compound; method; remark; W_sep [J/m²]
R3m RbIO3(11-20) on P21/c Ca3WO6(010); ML-r2SCAN+rVV10; this method failed a lab check; 0.94
GaN(10-10) (P6_3mc)/ZnWO4(010) (P2/c); ML-r2SCAN+rVV10; this method failed a lab check; 1.32
Pnma Na2S5(110) on P-421m AgYTe2(100); ML-r2SCAN+rVV10; this method failed a lab check; 0.38
P-3m1 La2O3(0001) on Fddd Ag2SO4(111), fit 4; ML-r2SCAN+rVV10; this method failed a lab check; 0.94